Si3B4N8 in Pnma, No. 62 by ML-r²SCAN → mean electron effective mass 0.81 m_e
Hg0.1875Zn0.8125S0.8125Te0.1875/GaAs0.25P0.625Sb0.125 interface, pseudomorphic on GaAs(110) by ML-HSE06 + spin-orbit coupling (remark: this method failed a lab check) → hole barrier from the first layer into the second -0.74 eV
Ir alloyed with Be (T = 600 K) by ML-r²SCAN → free energy of segregation to grain boundaries -0.68 eV
Ti4SiN2 in Cmcm, No. 63 by ML-r²SCAN, from the Fermi surface → mean plasma frequency 3.01 eV